According to ML-PBEsol, the (101) surface of KRbS in Pnma has an ionization potential (IP) of 2.76 eV.
According to ML-r²SCAN with HSE06's shift, SnSbTeSe glass (atomic ratio Sn:Sb:Te:Se = 40:17:33:10) (remark: a learned potential made the glass; this method failed a lab check) has a predicted Tauc optical gap of 0.34 eV.
According to ML-HSE06, the (21-31) surface of HfNiO₃ in R-3 (from the bulk band edges) has an ionization potential (IP) of 7.50 eV.
According to ML-DD-r²SCANH with spin-orbit coupling, AgCaSe₃Y in C2/m has a predicted E_gap of 1.61 eV.
At the ML-r2SCAN level, the (111) surface of ordered FeGe₀.₂₅Si₀.₇₅ in Im-3m shows a surface formation energy of 1.73 J m-2.
At the ML-r2SCAN level, Al₃As₄B in P-43m shows an E_form of -0.35 eV/atom.
At the ML-r²SCAN+rVV10 level, In₂Mg₃Te₆ in R3 (at 300 kelvin) shows a κ_L (isotopically pure) of 2.47 W m⁻¹ K⁻¹.
According to ML-HSE06, Bi₁₆HfO₄₀S₇ in P1 has an E_form of -1.27 eV/atom.
At the ML-HSE06 level, BiCs₂MoO₈P in Ibca shows a predicted E_gap of 4.94 eV.
At the ML-HSE06 level, the (100) surface of Au₆Na₂O₁₁Zn in C2/c (from the bulk band edges) shows an ionization potential (IP) of 6.34 eV.
According to ML-r2SCAN, a neutral tin vacancy defect (Vac_Sn) in ordered NiGe₀.₇₅Sn₀.₂₅ in P2₁/m (under tin-rich conditions) has an energy of formation of 1.78 eV.
At the ML-r2SCAN level, FeO₈Ta₂Y in I-4m2 shows an effective mass of a hole (m*_h) of 2.31 mₑ.
At the ML-r2SCAN level, LaPt₂Zn₂ in I4/mmm shows an unscreened plasma frequency of 5.27 eV.
According to ML-r2SCAN, Ge–Al–Y–O–N glass (26.7 at.% Ge, 10.8 at.% Al, 1.2 at.% Y, 41.1 at.% O and 20.2 at.% N) (remark: a learned potential made the glass) has an E_form of -1.85 eV/atom.
At the ML-r²SCAN+rVV10 level, P63/mmc Ti(10-10) on P6/mmm SrPd5(0001) (remark: this method failed a lab check) shows a work of separation W_sep of 5.63 J m-2.
According to ML-HSE06, interstitial Mo in ZrZn2MoN4 in I-42m (remark: further charges may be stable) has a (0/+) donor level above the valence band of 1.02 eV.